{"compound": "C₁₈H₄F₄N₄S₄", "space_group": "Cmmm", "method": "ML-hybrid DFT (HSE06)", "predicted bandgap energy [eV]": 1.91}
{"compound": "thallium gadolinium tin telluride (TlGdSn₂Te₄)", "space_group": "P2/m", "method": "ML-hybrid DFT (HSE06)", "predicted bandgap energy [eV]": 0.61}